At the ML-r2SCAN+rVV10 level, bilayer Co(OH)2 (remark: this method failed a lab check) shows a work of adhesion of 0.621 J m⁻².